Learned estimates of DFT results

Calculations on a (010) slab of ZnBeSe2 (space group No. 38) (from the bulk band edges) with ML-HSE06 yield an ionization potential of 6.13 eV.

With ML-HSE06, we obtain for a (110) slab of Cs3Co2F9 (space group No. 15) (from the bulk band edges) an ionization potential of 7.71 eV.

Calculations on a (100) slab of OsSi (space group No. 198) (from the bulk band edges) with ML-HSE06 yield an ionization potential of 4.90 eV.

Calculations on the (112) surface of SrLaRhO4 (space group I4mm) (from the bulk band edges) with ML-r²SCAN+U yield an ionization potential of 4.39 eV.

With ML-HSE06, we obtain for a (10-11) slab of NaScS2 (space group No. 166) (from the bulk band edges) an ionization potential of 5.58 eV.

Calculations on the (121) surface of SrMg2O4 (space group I41/a) (from the bulk band edges) with ML-HSE06 yield an ionization potential of 5.86 eV.

Calculations on a (114) slab of MgMoO4 (space group No. 88) (from the bulk band edges) with ML-HSE06 yield an ionization potential of 9.02 eV.

Calculations on a (0001) slab of CeBN2 (space group No. 167) (from the bulk band edges) with ML-r2SCAN yield an ionization potential of 2.77 eV.